Cu (111) (Fm-3m) on top of LaCrO3 (100) (Pnma) by ML-r²SCAN+rVV10 (remark: this method failed a lab check) → ideal work of separation 1.33 J/m2
K2O (110) (Fm-3m) on top of SnSb2Te4 (0001) (R-3m) by ML-r²SCAN+rVV10 (remark: this method failed a lab check) → ideal work of separation 0.44 J/m2
Nb4O5 (100) (P4_2/nmc) on top of Pt2Si (112) (I4/mmm), lattice match 3 by ML-r²SCAN+rVV10 (remark: this method failed a lab check) → ideal work of separation 3.25 J/m2
TiSi2 (010) (Cmcm) on top of Na3AgO2 (110) (Ibam) by ML-r²SCAN+rVV10 (remark: this method failed a lab check) → ideal work of separation 1.90 J/m2
Ia-3 Lu2O3(100) on Pm-3m ZrRu(111) by ML-r²SCAN+rVV10 (remark: this method failed a lab check) → ideal work of separation 2.61 J/m2
Nb (110) (Im-3m) on top of SrTiO3 (100) (Pm-3m) by ML-r²SCAN+rVV10 (remark: this method failed a lab check) → ideal work of separation 2.53 J/m2
LaRh (010) (Cmcm) on top of Cu (100) (Fm-3m), lattice match 2 by ML-r²SCAN+rVV10 (remark: this method failed a lab check) → ideal work of separation 2.19 J/m2
P4/mmm FePd(101) on Fm-3m AgCl(110) by ML-r²SCAN+rVV10 (remark: this method failed a lab check) → ideal work of separation 1.62 J/m2
Bi4Se3 (0001) (R-3m) on top of WSe2 (0001) (P6_3/mmc) by ML-r²SCAN+rVV10 (remark: this method failed a lab check) → ideal work of separation 0.29 J/m2
Fm-3m Ca(111) on R3c LiTaO3(11-20) by ML-r²SCAN+rVV10 (remark: this method failed a lab check) → ideal work of separation 1.91 J/m2
Mg2Si (110) (Fm-3m) on top of PrScO3 (100) (Pnma) by ML-r²SCAN+rVV10 (remark: this method failed a lab check) → ideal work of separation 1.53 J/m2
CdSe (110) (F-43m) on top of Sb2S3 (101) (Pnma) by ML-r²SCAN+rVV10 (remark: this method failed a lab check) → ideal work of separation 0.29 J/m2
P63/mmc PtSn(10-10) on P4/nmm ZrSiSe(001) by ML-r²SCAN+rVV10 (remark: this method failed a lab check) → ideal work of separation 0.56 J/m2
ZnTe (111)A (F-43m) on top of LiTa3O8 (110) (C2/c), lattice match 2 by ML-r²SCAN+rVV10 (remark: this method failed a lab check) → ideal work of separation 0.45 J/m2
I4/mmm Mn3Ga(001) on Ia-3 Lu2O3(110) by ML-r²SCAN+rVV10 (remark: this method failed a lab check) → ideal work of separation 1.52 J/m2
RuB2 (110) (Pmmn) on top of Sc2Te3 (001) (Fddd) by ML-r²SCAN+rVV10 (remark: this method failed a lab check) → ideal work of separation 1.10 J/m2
RuTe2 (110) (Pa-3) on top of NaBr (100) (Fm-3m) by ML-r²SCAN+rVV10 (remark: this method failed a lab check) → ideal work of separation 0.27 J/m2
P6/mmm ScB2(0001) on Fm-3m NdSe(100) by ML-r²SCAN+rVV10 (remark: this method failed a lab check) → ideal work of separation 2.80 J/m2
Pm-3n V3Ge(110) on Pnma ZrPtGe(100) by ML-r²SCAN+rVV10 (remark: this method failed a lab check) → ideal work of separation 5.05 J/m2
Si (110) (Fd-3m) on top of Si (100) (Fd-3m) by ML-r²SCAN+rVV10 (remark: this method failed a lab check) → ideal work of separation 2.69 J/m2
P63/mmc Re(10-10) on C2/m As2Te3(100), fit 2 by ML-r²SCAN+rVV10 (remark: this method failed a lab check) → ideal work of separation 2.60 J/m2
LiNbO2 (0001) (P6_3/mmc) on top of InP (111)A (F-43m), lattice match 2 by ML-r²SCAN+rVV10 (remark: this method failed a lab check) → ideal work of separation 0.96 J/m2
ZrB2 (0001) (P6/mmm) on top of Ba3P4 (110) (Fdd2) by ML-r²SCAN+rVV10 (remark: this method failed a lab check) → ideal work of separation 2.43 J/m2
BP (100) (F-43m) on top of ZnGa2O4 (100) (Fd-3m) by ML-r²SCAN+rVV10 (remark: this method failed a lab check) → ideal work of separation 3.50 J/m2